Q: What does an ML model of the study of adsorption in HSE06+D4 (starting from r2SCAN's structures) give for the (211) Ti3Ge2 surface in P4/mbm?
A: The HSE06+D4 adsorption energy of fluorine is -2.84 eV.

Task: estimate the ML-r²SCAN result for Sc3N4H3 in Fm-3m.
Answer: incompressibility 116 GPa

Q: What does ML-r²SCAN give for a crystalline MoWC2/Al2O3 gate stack, with 4.5 interfacial O atoms per nm² (remark: a learned potential made the glass; this method failed a lab check)?
A: The effective work function is 4.64 eV.

Task: estimate the ML-HSE06 + SOC result for the junction between Al0.1875Ga0.8125N and In0.1875Al0.5Ga0.3125N, (10−10) orientation, at the in-plane lattice constant of Al0.4375Ga0.5625N (remark: this method failed a lab check).
Answer: valence band step from In0.1875Al0.5Ga0.3125N to Al0.1875Ga0.8125N -0.03 eV

Q: What does ML-r²SCAN give for a neutral missing B atom in Nb2BN in P4/mmm (in the boron-rich limit)?
A: The formation enthalpy is 0.70 eV.

Q: What does ML-r2SCAN with HSE06's shift give for La–Si–Nb–O glass (20.8 at.% La, 9.7 at.% Si, 5.4 at.% Nb and 64.1 at.% O) (remark: a learned potential made the glass; this method failed a lab check)?
A: The estimated Tauc bandgap Eg is 4.88 eV.

Q: What does an ML model of a dielectric-dependent hybrid + SOC give for the junction between β-Al0.75Ga1.25O3 and β-Al0.5In0.25Ga1.25O3, (−201) orientation, at the in-plane lattice constant of β-AlIn0.25Ga0.75O3 (remark: this method failed a lab check)?
A: The valence band step from β-Al0.5In0.25Ga1.25O3 to β-Al0.75Ga1.25O3 is -0.29 eV.

Task: estimate the ML-GGA-PBEsol result for the (101) LaNiIrAs2 surface in P4/nmm.
Answer: work function φ 3.16 eV

Q: What does ML-r²SCAN give for a CaZr/HfO2 gate stack (remark: a learned potential made the glass; this method failed a lab check)?
A: The effective work function is 3.26 eV.

Q: What does ML-r2SCAN with hybrid band edges give for amorphous Ta0.9Tm0.1O2.4 on 4H-SiC (remark: a learned potential made the glass; this method failed a lab check; 4f levels left out)?
A: The CBO (barrier for electrons) is 0.34 eV.

Q: What does ML-r2SCAN+rVV10 give for GaAgSeS glass (atomic ratio Ga:Ag:Se:S = 10:5:57:28) (remark: a learned potential made the glass)?
A: The Young's modulus E is 17.9 GPa.

Q: What does ML-r2SCAN with HSE06's shift give for Al–Sc–Si–Hf–O–N glass (28.7 at.% Al, 6.3 at.% Sc, 4.6 at.% Si, 2.5 at.% Hf, 39.9 at.% O and 17.9 at.% N) (remark: a learned potential made the glass; this method failed a lab check)?
A: The estimated Tauc bandgap Eg is 4.57 eV.